Learned estimates of DFT results for materials that may not exist (not simulated directly):

Calculations on monoclinic Cs₃Mg₆As₇P₄ (space group P2, monoclinic) with ML-r2SCAN+rVV10 yield an E_f of -0.62 eV per atom.
Calculations on orthorhombic KGe₂N₃ (space group Ama2, orthorhombic) with ML-r2SCAN yield an E_f of -0.27 eV per atom.
Calculations on Sr6LiTeAs7O27 (space group Imm2) with ML-r2SCAN yield an E_f of -2.07 eV per atom.
Calculations on tetragonal LaNi₂In₂ (space group I4/mmm, tetragonal) with ML-r2SCAN+rVV10 yield an E_f of -0.36 eV per atom.
With ML-HSE06, we obtain for hexagonal Ca₆FeCrN₆ (space group P6̄, hexagonal) an E_f of -0.88 eV per atom.
With ML-r2SCAN, we obtain for tetragonal Hf₂Cu₄Zn₅ (space group P4/nmm, tetragonal) an E_f of -0.16 eV per atom.
Calculations on Ba2Zr2Bi2As (space group I4/mmm) with ML-r2SCAN+rVV10 yield an E_f of -0.98 eV per atom.
Calculations on monoclinic BaIrZnC₂ (space group C2/m, monoclinic) with ML-r2SCAN yield an E_f of -0.14 eV per atom.
Calculations on triclinic C₂₀H₂₄As₂Cl₂O₄S₄ (space group P1̄, triclinic) with ML-r2SCAN+rVV10 yield an E_f of -0.20 eV per atom.
Calculations on cubic Sr₃Ru₄Sn₄ (space group I4̄3m, cubic) with ML-r2SCAN yield an E_f of -0.35 eV per atom.
Calculations on monoclinic MnPtS₄ (space group C2/m, monoclinic) with ML-r2SCAN+rVV10 yield an E_f of -0.58 eV per atom.
With ML-r2SCAN+U, we obtain for monoclinic MnBr₂·2H₂O (space group C2/m, monoclinic) an E_f of -1.18 eV per atom.